Machine-learning estimates, not calculations

Q: What does surrogate r2SCAN+rVV10 give for the orthorhombic Hf$_{3}$AlN (021)/cubic ScPt$_{3}$ (110) interface?
A: The work of separation is 5.2 J/m².

Task: estimate the surrogate r2SCAN+rVV10 result for P-6m2 TaN(10-10) on R-3m SrSn2As2(0001).
Answer: work of separation 0.53 J/m²

Task: estimate the surrogate r2SCAN+rVV10 result for the tetragonal MoSi$_{2}$ (101)/rhombohedral LaAlO$_{3}$ (11$\bar{2}$0) interface (remark: this method failed a lab check: work of separation).
Answer: work of separation 1.48 J/m²

Q: What does surrogate r2SCAN+rVV10 give for P63/mcm Y5Ge3(10-10) on P63/mmc Tc(10-11)?
A: The work of separation is 4.01 J/m².